Estimates, from a fitted model

# ML-estimated heat of formation [eV/at.]; ML-estimated Young's modulus [GPa]
TbW 0.16 99
GdIO [P4/nmm] -2.95 57
InTa3 -0.03 151
Cs3Na(WO4)2 -2.34 34.4
FeH8SeO8 -1.09 40.1
Rh4B5 -0.33 294
Mn4O3 -1.65 135
K4NaFeSbO6 -1.79 65
InAs6S9 [C2/m] -0.24 31.7
CsReTe4 [I4_1/a] -0.33 17.5
Cr1.18Al0.82O3 -2.83 307
Rb4ZrC2S8 -1.06 24.3
LaAl0.21Ni4.79 -0.28 162
C6Br6 0.10 16.2
TeMo -0.26 60
Pt4Se -0.01 126